Estimates from a network trained on simulations

At the ML-DFT (r2SCAN) level, ScCoMg(101̄1) (P6̄2m) shows a surface energy of 1.3 J/m2.

According to ML-DFT (r2SCAN), the (001) surface of Sr5Hf3O11 (P-1) has a surface energy of 1.0 J/m2.